Properties predicted by machine learning for known or invented materials (not simulated directly)

Formula	Space group	Functional	Coefficient of direct absorption for 589 nm light [per μm]
KCoO2	R-3m	ML-r2SCAN shifted to the HSE06 gap	0.0
C7H5CuN5O3	#2	ML-r2SCAN+rVV10 shifted to the HSE06 gap	0.0
Cs2NpF4Cl2	#12	ML-r2SCAN+rVV10 shifted to the HSE06 gap	0.0
RbLuS2	#166	ML-r2SCAN+rVV10 shifted to the HSE06 gap	0.0